Rough figures, taken from calculations and perturbed at random

[approximate r2SCAN meta-GGA] SiC in P63mc, Br migration by the interstitial mechanism, 4H, charge -1: migration barrier (within the (0 0 1) plane) = 1.44 eV